- Na2CaAu2 (space group P42/mnm): ML-DFT-r2SCAN bulk resistivity at room temperature 30 uOhm cm